GaCrSe3 (space group P21/m) by ML-r2SCAN+rVV10 => compression modulus 35.7 GPa